Machine-learning estimates, not calculations

surrogate HSE06 gives the Mo interstitial with charge +3 in β-Ga2O3 an activation energy for migration of 1.47 eV.
ML-predicted r2SCAN predicts that the +2 state of the interstitial Si atom in hexagonal La2O3 has a migration barrier of 1.58 eV.
ML-HSE06 predicts that a complex of substitutional Ta on the Al sublattice and Ta replacing an Al atom in α-Al2O3 (remark: shallow levels aren't counted) has a +3/+2 charge-state transition energy above the VBM of 3.71 eV.
ML-estimated HSE06 gives the Sn-on-Zr substitution and one Fe atom in place of a host Si atom on neighbouring sites in ZrSiO4 (I41/amd) (remark: shallow levels aren't counted) a 0/-1 level below the conduction band minimum of 4.84 eV.
surrogate HSE06 gives a complex of Na replacing a Ga atom and a Ni atom at an interstitial site in wurtzite GaN (P63mc) a binding energy (positive if they attract) (between neutral defects) of 3.86 eV.
ML-HSE06 predicts that Te substituting for O paired with an extra K atom between lattice sites at nearest-neighbour distance in wurtzite ZnO (P63mc) (remark: shallow levels aren't counted) has a +2/+1 thermodynamic level (from VBM) of 0.07 eV.
ML-r2SCAN gives As-site P with an adjacent As vacancy in the -2 charge state in zinc-blende GaAs a migration energy of 2.54 eV.
ML-predicted HSE06 gives As on In's site next to P on In's site in zinc-blende InP (F-43m) an equilibrium binding energy at the valence band's top of -0.86 eV.
ML-estimated HSE06 gives a single Nb atom replacing Si adjacent to Ta at a site normally held by Si in zircon-type HfSiO4 a binding energy (positive if they attract) (Fermi level at the conduction band's bottom) of 0.01 eV.
ML-predicted HSE06 predicts that the Zr_Al-Na_i complex in wurtzite AlN (P63mc) has a binding energy associated with Zr_Al(-1) + Na_i(+1) → Zr_Al–Na_i(0) of 1.17 eV.
surrogate HSE06 gives Hf on C's site next to vanadium (V, which isn't a vacancy) on Si's site in 4H-SiC (P63mc) a binding energy (positive if they attract) (Hf_C(0) + vanadium_Si(0) → Hf_C–vanadium_Si(0)) of 1.07 eV.
ML-estimated HSE06 predicts that one N atom in place of a host O atom and Mg substituting for Ce on neighbouring sites in ceria (CeO2) (Fm-3m) has a stabilization energy of the pair in Mg_Ce(-2) + N_O(+5) → Mg_Ce–N_O(+3) of 3.06 eV.